Estimates from a network trained on simulations (not calculations):

formula  space group  case  functional  remark  result
YPtAs  P63/mmc  (10-12) surface  ML-r2SCAN  -  work function 3.76 eV
Sr2Ga6Ge  R-3m, #166  -  ML-r2SCAN  -  plasma frequency 4.73 eV
Sn3ScAl4  P4/mmm, #123  interstitial Al (Al_i) diffusion, path: the easiest  ML-r²SCAN on a learned potential's paths  -  migration barrier 0.35 eV
SrSn0.75Ge0.25O3/Sr0.5Ca0.5Sn0.75Ge0.25O3, pseudomorphic on LaScO3(001)  -  -  an ML model of a dielectric-dependent hybrid + spin-orbit coupling  this method failed a lab check  electron barrier from the first layer into the second 0.19 eV
Ca5Au2Ge  I4/mcm, #140  -  ML-r²SCAN+rVV10  -  predicted band gap 0.00 eV
Li3Be3BP4  Pnma, #62  at a temperature of 300 K  ML-r2SCAN  -  isotopically pure lattice thermal conductivity 4.9 W/(m K)
NaLaGd6Zr2N10  P-6m2, #187  -  ML-HSE06  -  predicted band gap 0.96 eV
Ca4Se3O  P3121  -  ML-r²SCAN+rVV10  -  bulk modulus 53 GPa
EuSbAs  P4/nmm  neutral As vacancy, As-rich  ML-r²SCAN+rVV10  -  formation energy 1.24 eV
Sb in Co at 500 K  -  -  ML-r2SCAN  -  free energy of segregation to grain boundaries -0.69 eV
P2H34C25S8  P4/nmm  -  ML-r2SCAN  -  electronic permittivity by r2SCAN 3.17
monolayer MoSe2 on Ti2CCl2  -  -  ML-r²SCAN+rVV10  -  unrelaxed work of separation 0.29 J/m²
Y4BiMgSe4  I4/m  (100) surface  an ML model of the study of adsorption in HSE06+D4 (starting from r²SCAN+rVV10's structures)  -  adsorption energy of S by HSE06+D4 -1.99 eV
CsCuSbTe  C2/c, #15  -  ML-r2SCAN  -  bulk modulus 20.4 GPa
P63/mmc MgMoN2(10-12) on F-43m CdS(111)A  -  -  ML-r²SCAN+rVV10 with HSE06 band edges  -  valence offset (film less substrate) 1.79 eV
Li2CrO3  C2/c, #15  -  ML-r²SCAN+U  -  shear modulus 86 GPa